Machine-learning estimates, not calculations

ML-estimated r2SCAN+rVV10 run on Fm-3m Fe3Si(100) on Fm-3m Na2O(110) (remark: this method failed a lab check: work of separation) finished: work of separation = 1.9 J/m²